A fitted model's guesses for real and hypothetical materials (not simulated directly)

formula & space group & method & estimated band-gap energy [eV] \\
\hline
La2Ni4SiGe3 & P-4m2 & ML-r²SCAN & 0.00 \\